Properties predicted by machine learning for materials that may not exist

When Hf2TiAu4Ge4 [No. 71] is calculated with ML-r²SCAN, the theoretical density is 12.2 g/cm^3.

We ran ML-r²SCAN on Ba7Ce7MnFe2Pd8 [No. 157] and found that its theoretical density is 6.32 g/cm^3.